# Surrogate-model predictions for real and hypothetical materials (not first-principles results)

Compound; Functional; Remark; Unrelaxed interfacial separation energy per unit area [J/m^2]
Ga3Be in contact with ZrO2; ML-r2SCAN; a learned potential made the glass; 1.54
crystalline Zr3WN4 in contact with HfO2; ML-r2SCAN; a learned potential made the glass; 1.77
largely disordered AlTc on amorphous ZrO2 with 4.5 O/nm² between them; ML-r2SCAN; a learned potential made the glass; 3.48
AuTi in contact with ZrO2, with 2 O/nm² at the interface; ML-r2SCAN; a learned potential made the glass; 3.51
crystalline FeN in contact with HfO2, with 2 O/nm² at the interface; ML-r2SCAN; a learned potential made the glass; 2.71
crystalline ScTaC2 on amorphous ZrO2 with 2 O/nm² between them; ML-r2SCAN; a learned potential made the glass; 4.32
largely disordered Al3Pb in contact with Al2O3; ML-r2SCAN; a learned potential made the glass; 1.27
Mn3Hf in contact with ZrO2; ML-r2SCAN; a learned potential made the glass; 3.73
Ti on amorphous ZrO2 with 2 O/nm² between them; ML-r2SCAN; a learned potential made the glass; 4.80
Zr3Ga in contact with SiO2; ML-r2SCAN; a learned potential made the glass; 2.19
Pt3Sc on amorphous ZrO2 with 4.5 O/nm² between them; ML-r2SCAN; a learned potential made the glass; 3.88
crystalline Nb3WC4 in contact with HfO2, with 2 O/nm² at the interface; ML-r2SCAN; a learned potential made the glass; 3.19
Pt3Ba on amorphous SiO2; ML-r2SCAN; a learned potential made the glass; 1.09
Co3Al in contact with Al2O3, with 2 O/nm² at the interface; ML-r2SCAN; a learned potential made the glass; 2.10
ReZr in contact with ZrO2; ML-r2SCAN; a learned potential made the glass; 3.93
crystalline Ti3IrC4 on amorphous Al2O3; ML-r2SCAN; a learned potential made the glass; 1.18
crystalline MoScC2 in contact with HfO2, with 7 O/nm² at the interface; ML-r2SCAN; a learned potential made the glass; 3.12
crystalline TcSr on amorphous HfO2; ML-r2SCAN; a learned potential made the glass; 2.80
PbIn in contact with HfO2; ML-r2SCAN; a learned potential made the glass; 0.33
Sb3Ru in contact with Al2O3, with 4.5 O/nm² at the interface; ML-r2SCAN; a learned potential made the glass; 1.57
largely disordered SrZr in contact with ZrO2, with 7 O/nm² at the interface; ML-r2SCAN; a learned potential made the glass; 3.58
crystalline Cu3AlN4 in contact with ZrO2, with 4.5 O/nm² at the interface; ML-r2SCAN; a learned potential made the glass; 3.46
Hf3Ti in contact with SiO2; ML-r2SCAN; a learned potential made the glass; 3.44
In3Pt in contact with Al2O3; ML-r2SCAN; a learned potential made the glass; 0.49